Estimates, from a fitted model

For each compound: ML-estimated thermal conductivity [W/(cm K)]; ML-estimated Debye temperature θ_D [kelvins]; ML-estimated average volume per atom [Å³ per atom]
orthorhombic Ca<sub>5</sub>V<sub>2</sub>Bi<sub>6</sub> (No. 55) | 0.0140 175 29.5
cubic EuSn<sub>4</sub>Ga<sub>12</sub> (No. 204) | 0.141 222 21.7
ZnSnP<sub>0.24</sub>As<sub>1.76</sub> | 0.0255 287 24.8
In<sub>3</sub>NbO<sub>7</sub> | 0.0208 437 12.22
InSiSe<sub>3</sub> | 0.0132 200 25.1
V2MoO7 | 0.0299 387 13.26
Ba<sub>0.05</sub>Ru<sub>0.95</sub>S<sub>1.95</sub> | 0.139 517 15.17
Rb<sub>3</sub>Eu<sub>3</sub>Zr<sub>3</sub>TaS<sub>13</sub> | 0.0096 229 26.3